hexagonal silver (P63/mmc), (10-11)-oriented surface by ML-r2SCAN -> specific surface energy 1.00 J m⁻²